Crystal	Symmetry	Case	Functional	Remark	Result
InSiTeSe glass (atomic ratio In:Si:Te:Se = 20:6:16:58)	-	-	ML-r2SCAN+D3	a learned potential made the glass	predicted E_gap (excl. tail states) 1.40 eV
Na8AcFeS3IO7	P312, #149	-	ML-r²SCAN	-	incompressibility 47.7 GPa
Cs5Mg3Ni2C5O15F5	C2/m	-	ML-r²SCAN	-	static ε_r 6.8
Y4AlCr4CoCuS11	Cm	(10-1) surface	ML-r²SCAN	-	ionization energy 4.47 eV
Zr2Cu9Zn3 intermetallic	C222, #21	paired Cu-on-Zn and Zn-on-Cu antisites, charge: 0	ML-r²SCAN	-	E_f (close antisite pair) -0.04 eV
cubic K2PtCl6(111) grown on hexagonal InGaO3(0001), fit 2	-	-	ML-r2SCAN+rVV10 with HSE06 band edges	-	VBO (film − the substrate) 0.00 eV
SrMoO3(110)–Rh(001) interface	-	-	ML-r2SCAN+rVV10	this method failed a lab check	work of separation 2.54 J/m2
Ti3WIr4	I4/mmm	-	ML-r²SCAN	-	unscreened plasma frequency 5.03 eV
KAsF6	R-3	-	ML-HSE	-	electronic dielectric constant 1.91
Fe2Sb13TeS8	P6322	S and Sb on each other's sites, charge: 0	ML-r²SCAN	-	E_f (close antisite pair) 1.23 eV
calcium magnesium vanadium oxide (CaMg3V8O24)	C222, #21	-	ML-r²SCAN	-	static ε_r 8.9
cubic BaO(100) grown on rhombohedral KLuS2(10-14), fit 2	-	-	ML-r2SCAN+rVV10 with HSE06 band edges	-	VBO (film − the substrate) -1.05 eV
GaGeTe glass (atomic ratio Ga:Ge:Te = 30:4:66)	-	-	ML-r2SCAN with HSE06's shift	a learned potential made the glass; this method failed a lab check	predicted Tauc gap energy E_T 0.79 eV
BeGaPTe	R3m, #160	-	ML-HSE06+D3	-	predicted band gap E_g 1.74 eV
Rb2Fe2Ni2O7(O2)	P-1, #2	-	ML-r²SCAN	-	incompressibility 45.0 GPa
Mo-terminated Mo3Si(110)–Cu(111) interface	-	-	ML-r2SCAN+rVV10	this method failed a lab check	work of separation 3.74 J/m2
chromium germanide (CrGe2)	P6222, #180	-	ML-r²SCAN	-	α_V/3 at room temperature 17.5 ppm/°C
a-SiO2/a-HfO2 (oxide layer: 75% Mo + 25% Be)	-	-	ML-r²SCAN	a learned potential made the glass; this method failed a lab check; the HfO2 is largely crystalline	gate threshold voltage shift -0.121 V
Cs2Ba4SiAs2	P-3m1, #164	-	ML-r²SCAN	-	predicted band gap E_g 0.16 eV
AgNi2AsTe4	I-42m	(112) surface	ML-r2SCAN+rVV10	-	γ_surf 0.46 J/m2
copper mercury gallium sulfide (CuHg2GaS4)	I-4, #82	substitutional Si impurity at the Ga site	ML-DD-RSH-CAM	further charges may be stable	trap level E_t − E_v (1+/0) 1.43 eV
Zn0.4375Cd0.5Mg0.0625S0.125Te0.875/In0.1875Ga0.8125As0.1875Sb0.8125 on In0.875Al0.125As(001)	-	-	ML-HSE06 + SOC	this method failed a lab check	CBO (second layer − the first layer) -0.36 eV
ordered CoIn0.5Al0.5O3	P-1, #2	300 K	ML-r2SCAN+U	-	lattice thermal conductivity κ_l in the absence of isotopic disorder 20.4 W/(m K)
wurtz-stannite Ag2CdSiS4	-	S antisite on the Si site	ML-HSE	further charges may be stable	trap level E_t − E_v (1+/0) 0.60 eV